Approximate values from a learned model for materials that may not exist

Calculations on a N vacancy in N3SbO7 [No. 2] (in the growth that favours it most) with ML-r2SCAN with HSE06 band edges (remark: further charges may be stable) yield an E_form (E_F at midgap) of 1.71 eV.
With ML-r2SCAN+rVV10 with HSE06 band edges, we obtain for a native O interstitial in Sb4O3S3 [No. 26] (in the growth that favours it most) (remark: further charges may be stable) an E_form (E_F at midgap) of 0.86 eV.
Calculations on a N vacancy in Be4ThN4 [No. 125] (in the growth that favours it most) with ML-r2SCAN with HSE06 band edges (remark: further charges may be stable) yield an E_form (E_F at midgap) of 0.29 eV.
With an ML model of the study of a defect (r2SCAN+rVV10, against HSE06's band edges), we obtain for a Fe-on-Cd substitution in Cd2ZnTe3 [No. 9] (remark: further charges may be stable) a formation energy of the defect with the Fermi level at mid-gap, under growth conditions that favour it of 0.43 eV.
Calculations on a Cl-on-O substitution in YMo16O44 [No. 1] (in the growth that favours it most) with ML-r2SCAN with HSE06 band edges (remark: further charges may be stable) yield an E_form (E_F at midgap) of 1.16 eV.
With ML-r2SCAN with HSE06 band edges, we obtain for a Zn vacancy in ZnBeSi2N4 [No. 57] (in the growth that favours it most) (remark: further charges may be stable) an E_form (E_F at midgap) of 2.48 eV.
With ML-r2SCAN with HSE06 band edges, we obtain for a Te-on-Bi substitution in BiTa7O19 [No. 188] (in the growth that favours it most) (remark: further charges may be stable) an E_form (E_F at midgap) of 0.37 eV.
With an ML model of the study of a defect (r2SCAN+rVV10, against HSE06's band edges), we obtain for interstitial H in In4AsP3 [P-43m] (remark: further charges may be stable) a formation energy of the defect with the Fermi level at mid-gap, under growth conditions that favour it of 1.47 eV.